tetragonal BaAu₃Ir (space group P4/nmm), Au–Ir antisite pair, charge: 0 / ML-DFT-r2SCAN / energy to exchange two nearby atoms 0.31 eV